{"compound": "ThIn6Ge", "space_group": "Cmmm", "method": "ML-DFT-r2SCAN", "−Re(ε)/Im(ε) at a wavelength of 633 nm": 0.94}
{"compound": "CoGaMn", "space_group": "I4mm", "method": "ML-DFT-r2SCAN", "−Re(ε)/Im(ε) at a wavelength of 633 nm": 0.05}
{"compound": "As3AuGe2Li4", "space_group": "P-4m2", "method": "ML-DFT-r2SCAN", "−Re(ε)/Im(ε) at a wavelength of 633 nm": 0.15}
{"compound": "MgNi4Sb", "space_group": "C2/m", "method": "ML-DFT-r2SCAN", "−Re(ε)/Im(ε) at a wavelength of 633 nm": 0.31}
{"compound": "FePd14In", "space_group": "P4/mmm", "method": "ML-DFT-r2SCAN", "−Re(ε)/Im(ε) at a wavelength of 633 nm": 0.72}
{"compound": "IrCu4Zn5", "space_group": "P4/mmm", "method": "ML-DFT-r2SCAN", "−Re(ε)/Im(ε) at a wavelength of 633 nm": 1.29}
{"compound": "B8InNb3", "space_group": "P6/mmm", "method": "ML-DFT-r2SCAN", "−Re(ε)/Im(ε) at a wavelength of 633 nm": 0.22}
{"compound": "Ir2La3Ni", "space_group": "P21/m", "method": "ML-DFT-r2SCAN", "−Re(ε)/Im(ε) at a wavelength of 633 nm": 0.04}
{"compound": "ScZr2TiO", "space_group": "P4/mmm", "method": "ML-DFT-r2SCAN", "−Re(ε)/Im(ε) at a wavelength of 633 nm": 0.09}
{"compound": "PaRhV3", "space_group": "C2/m", "method": "ML-DFT-r2SCAN", "−Re(ε)/Im(ε) at a wavelength of 633 nm": 0.09}
{"compound": "Al2Te2Y7", "space_group": "Imm2", "method": "ML-DFT-r2SCAN", "−Re(ε)/Im(ε) at a wavelength of 633 nm": 0.04}
{"compound": "Ag2Ca4GaPd", "space_group": "R-3m", "method": "ML-DFT-r2SCAN", "−Re(ε)/Im(ε) at a wavelength of 633 nm": 1.40}